Machine-learning estimates, not calculations

crystal  symmetry  system  functional  result
Si  Fd-3m  Ag(i)(0), diamond-cubic  ML-predicted HSE06  hopping barrier for long-range diffusion 0.36 eV
cubic BN  -  Nb in interstitial configuration with charge +3  estimated HSE06  kinetic barrier to long-range diffusion 2.12 eV
Sc2O3  -  +2 state of interstitial Mo, bixbyite  ML-r2SCAN  migration enthalpy 2.1 eV
α-Al2O3  -  Fe_Al–V_Al pair with charge +2  ML-r2SCAN  migration barrier 2.8 eV
garnet YAG  -  interstitial vanadium diffusion, net charge 0  surrogate r2SCAN  migration barrier 0.77 eV
SiC  -  Co on interstitial sites with charge +3, 4H  ML-r2SCAN  migration barrier 3.09 eV
ZnTe  -  0 state of W atom at an interstitial site, zinc-blende  ML-estimated r2SCAN  migration energy 1.17 eV
WSe2  P63/mmc  interstitial As in charge state -1, bulk 2H  ML-predicted r2SCAN  migration enthalpy 1.12 eV
HfSiO4  I41/amd  S migration by the interstitial mechanism, zircon-type, charge 0  ML-estimated r2SCAN  rate-limiting migration barrier 0.55 eV